Surrogate-model predictions

| formula | space group | system | method | remark | result |
|---|---|---|---|---|---|
| β-Ga2O3 | - | Hf on Ga's site next to P on Ga's site | ML-estimated HSE06 | - | energy released by the reaction Hf_Ga(+1) + P_Ga(+2) → Hf_Ga–P_Ga(+3) -0.54 eV |
| zinc-blende InP | F-43m | La substituting for In next to the Fe interstitial | ML-HSE06 | shallow levels aren't counted | E(+1/0) − E_VBM 1 eV |
| GeO2 | P3121 | I migration by the vacancy mechanism, α-quartz, on O's site, paired with a vacancy of O, charge +3 | ML-HSE06 | - | activation energy for migration 2.99 eV |
| silicon | - | Ge_Si-Cl_i pair | ML-predicted HSE06 | - | binding energy (Fermi level at the valence band's top) -0.05 eV |
| sapphire (Al2O3) | - | F at an O site paired with a N atom at an interstitial site | estimated HSE06 | shallow levels aren't counted | thermodynamic charge transition level (+4/+3) from the valence band 0.01 eV |
| beta-Si3N4 | P63/m | Al on Si's site next to interstitial Cr | ML-estimated HSE06 | shallow levels aren't counted | energy of the 0/-1 transition above the valence band top 4.19 eV |
| cubic BAs | F-43m | nitrogen at an arsenic site next to tin at a boron site | ML-HSE06 | - | binding energy (positive if they attract) (between neutral defects) 1.68 eV |
| 4H-SiC | - | Li_C-Te_C pair | estimated HSE06 | shallow levels aren't counted | +3/+2 charge-state transition energy above the VBM 0.32 eV |
| monoclinic HfO2 | P21/c | Br on O's site next to interstitial H | ML-HSE06 | - | binding energy for Br_O(+1) + H_i(-1) → Br_O–H_i(0) 0.58 eV |
| tungstenite (WS2) | P63/mmc | first-neighbour pair formed by an interstitial S atom and one Se atom in place of a host S atom | surrogate HSE06 | shallow levels aren't counted | transition level above valence band (0/-1) 1.35 eV |
| monoclinic ZrO2 | - | tin at a zirconium site next to an extra, interstitial carbon atom | estimated HSE06 | shallow levels aren't counted | ε(+4/+2) above the valence band maximum 2.72 eV |
| c-In2O3 | - | Br substituting for O adjacent to one Ni atom in place of a host In atom | ML-predicted HSE06 | - | binding energy (positive if they attract) (Br_O(+2) + Ni_In(+1) → Br_O–Ni_In(+3)) 0.8 eV |
| Mo | Im-3m | Br_Mo–V_Mo complex, bcc | ML-predicted r2SCAN | - | migration barrier 1.52 eV |
| diamond-cubic Ge | Fd-3m | one C atom in an interstitial position immediately neighbouring Te occupying one Ge site | ML-predicted HSE06 | - | binding energy (positive if they attract) (Te_Ge(+2) + C_i(-1) + e⁻ → Te_Ge–C_i(0)) 1.21 eV |
| wurtzite GaN | - | one Si atom in place of a host Ga atom and the Mo-on-Ga substitution on neighbouring sites | ML-estimated HSE06 | - | neutral binding energy 0.17 eV |
| wurtzite AlN | - | Si on Al's site next to Si on N's site | estimated HSE06 | - | energy gain upon Si_Al(+1) + Si_N(+3) → Si_Al–Si_N(+4) -0.65 eV |
| bixbyite Y2O3 | - | Mn on Y's site next to Zn on Y's site | ML-predicted HSE06 | shallow levels aren't counted | +1/0 level, VBM-referenced 1.11 eV |
| bulk hexagonal BN | - | substitutional Sc on the B site next to the Sc_B substitutional defect | ML-HSE06 | - | neutral-state association energy 0.21 eV |
| cubic Sc2O3 | Ia-3 | titanium at a scandium site beside calcium on the scandium site | surrogate HSE06 | - | energy lowering upon pairing, Ca_Sc(-1) + Ti_Sc(+1) → Ca_Sc–Ti_Sc(0) 0.41 eV |
| crystalline InGaZnO4, with Ga and Zn ordered in rows | - | Fe occupying one Zn site immediately neighbouring interstitial H | surrogate HSE06 | shallow levels aren't counted | location of ε(+2/+1) above the valence band edge 1.61 eV |
| cubic diamond (C) | - | N_C-O_C pair | ML-predicted HSE06 | - | binding energy for all-neutral constituents 3.74 eV |
| GaP | - | mobile interstitial Mn with charge 0, zinc-blende | surrogate r2SCAN | - | migration barrier 0.53 eV |
| α-quartz SiO2 | - | nearest-neighbor pair of a Cu interstitial and a Mg_Si substitution | ML-HSE06 | - | binding energy, neutral complex from neutral partners 7.02 eV |
| ZnSe | F-43m | Fe in interstitial configuration, q = 0, zinc-blende | ML-HSE06 | - | migration enthalpy 0.61 eV |
| wurtzite ZnO | - | Nb_Zn-H_i pair | estimated HSE06 | shallow levels aren't counted | +3/+2 level relative to the VBM 1.52 eV |
| AlAs | - | substitutional P on the As sublattice diffusing with a As vacancy [-3], zinc-blende | ML-estimated r2SCAN | - | migration enthalpy 2.75 eV |
| 2H-MoS2 | P63/mmc | complex of Al on the Mo site and a vacant Mo site | ML-estimated HSE06 | shallow levels aren't counted | position of the -1/-2 level above the VBM 0.48 eV |
| wurtzite BeO | - | Ga on Be's site next to interstitial Li | ML-HSE06 | - | energy gain upon Ga_Be(-1) + Li_i(+1) → Ga_Be–Li_i(0) 1.53 eV |
| CaF2 | Fm-3m | interstitial Pd diffusion, fluorite-type, charge +2 | ML-predicted r2SCAN | - | energy barrier for diffusion (excluding formation) 2.08 eV |
| zinc-blende ZnS | F-43m | complex of Al in place of one Zn atom and a Li_Zn substitution | ML-estimated HSE06 | - | binding energy with the Fermi level at the conduction band's bottom 0.49 eV |
| rock-salt MgO | - | Li on Mg's site next to N on O's site | estimated HSE06 | - | binding energy associated with Li_Mg(0) + N_O(+4) → Li_Mg–N_O(+4) 2.52 eV |
| HfSiO4 | I41/amd | diffusing Ge interstitials, q = +2, zircon-type | ML-HSE06 | - | hopping barrier for long-range diffusion 0.76 eV |